Properties predicted by machine learning for possibly hypothetical materials (not calculations)

ZrCr2 in contact with diamond (111); ML-r2SCAN with HSE06 band edges (remark: this method failed a lab check); ΦBn 3.8 eV
ScGa2 in contact with CdSe (0001); ML-r2SCAN with HSE06 band edges (remark: this method failed a lab check); ΦBn -0.5 eV
Mg in contact with c-BN (110); ML-r2SCAN with HSE06 band edges (remark: this method failed a lab check); ΦBn 2.5 eV
TiGa3 in contact with Si (110), with As segregated at the interface; ML-r2SCAN with HSE06 band edges (remark: this method failed a lab check); ΦBn 0.3 eV
PdGe in contact with GaN (0001); ML-r2SCAN with HSE06 band edges (remark: this method failed a lab check); ΦBn 1.2 eV
RhPb2 in contact with 6H-SiC (000-1); ML-r2SCAN with HSE06 band edges (remark: this method failed a lab check); ΦBn 1.2 eV
GdB2 in contact with AlGaN2 (10-10); ML-r2SCAN with HSE06 band edges (remark: this method failed a lab check; 4f levels left out); ΦBn 1.6 eV
Pt3Sn in contact with SiGe (110); ML-r2SCAN with HSE06 band edges (remark: this method failed a lab check); ΦBn 0.8 eV
Zr2Ga in contact with diamond (001); ML-r2SCAN with HSE06 band edges (remark: this method failed a lab check); ΦBn 3.9 eV
MoB in contact with ZnTe (001); ML-r2SCAN with HSE06 band edges (remark: this method failed a lab check); ΦBn 1.5 eV
NbCo2Ga in contact with ZnS (001); ML-r2SCAN with HSE06 band edges (remark: this method failed a lab check); ΦBn 1.1 eV
CaGe2 in contact with Ga2AsSb (110); ML-r2SCAN with HSE06 band edges (remark: this method failed a lab check); ΦBn 0.1 eV